Output of a DFT surrogate (not calculations).

Task: estimate the ML-r²SCAN+rVV10 with HSE06 band edges result for P2_1/c tantalum oxynitride (11-1) covered by P6_3/mmc samarium (0001) (remark: this method failed a lab check; 4f levels left out).
Answer: Schottky barrier Φ_n 0.4 eV

Task: estimate the ML-r²SCAN+rVV10 with HSE06 band edges result for Im-3m W(110) on Pmc21 AlGaN2(010) [wurtzite (10-10)] (remark: this method failed a lab check).
Answer: Schottky barrier Φ_n 1.8 eV

Q: What does ML-r²SCAN+rVV10 with HSE06 band edges give for C2/c LSO (20-1) covered by P4/mmm NbIr (101) (remark: this method failed a lab check)?
A: The Schottky barrier Φ_n is 2.1 eV.

Task: estimate the ML-r²SCAN+rVV10 with HSE06 band edges result for R-3m Ge4As2Te7 (0001) covered by P6/mmm yttrium diboride (11-20) (remark: this method failed a lab check).
Answer: Schottky barrier Φ_n 0.1 eV

Q: What does ML-r²SCAN+rVV10 with HSE06 band edges give for P2/c scandium niobate (010) covered by Fm-3m titanium nitride (100) (remark: this method failed a lab check)?
A: The Schottky barrier Φ_n is 0.6 eV.

Q: What does ML-r²SCAN+rVV10 with HSE06 band edges give for R-3c alumina (0001) covered by Fm-3m zirconium dodecaboride (110), coincidence cell 3 (remark: this method failed a lab check)?
A: The Schottky barrier Φ_n is 4.0 eV.

Task: estimate the ML-r²SCAN+rVV10 with HSE06 band edges result for Fd-3m zinc aluminate (100) covered by P6_3/mmc titanium monoselenide (10-10), coincidence cell 3 (remark: this method failed a lab check).
Answer: Schottky barrier Φ_n 1.8 eV

Task: estimate the ML-r²SCAN+rVV10 with HSE06 band edges result for Pbcm lead(II) oxide (100) covered by Ccce AuSn4 (001) (remark: this method failed a lab check).
Answer: Schottky barrier Φ_n 1.3 eV

Q: What does ML-r²SCAN+rVV10 with HSE06 band edges give for P42/mnm IrO2(101) on F-43m AgI(110) (remark: this method failed a lab check)?
A: The Schottky barrier Φ_n is 1.2 eV.

Task: estimate the ML-r²SCAN+rVV10 with HSE06 band edges result for F-43m ThNiSn (110) covered by P6_3/mmc Ta2AlC (0001) (remark: this method failed a lab check).
Answer: Schottky barrier Φ_n -0.1 eV

Task: estimate the ML-r²SCAN+rVV10 with HSE06 band edges result for Pm-3m CoAl(110) on Ia-3 La2O3(110) (remark: this method failed a lab check).
Answer: Schottky barrier Φ_n 2.0 eV

Q: What does ML-r²SCAN+rVV10 with HSE06 band edges give for R-3m Sb2Te2Se (0001) covered by I4/m Ta4N5 (100) (remark: this method failed a lab check)?
A: The Schottky barrier Φ_n is -0.4 eV.